Machine-learning estimates, not calculations

| crystal | space group | system | method | remark | result |
|---|---|---|---|---|---|
| IGZO | P2/m, No. 10 | rhenium–rhenium complex (Re_Zn–Re_Ga), chemically ordered alloy | surrogate hybrid DFT (HSE06) | shallow levels aren't counted | charge-state transition level (+3/+2) referenced to the VBM 2.15 eV |
| monoclinic hafnium oxide | - | copper–chromium complex (Cu_i–Cr_i) | estimated hybrid DFT (HSE06) | shallow levels aren't counted | charge-state transition level (−2/−3) referenced to the VBM 5.63 eV |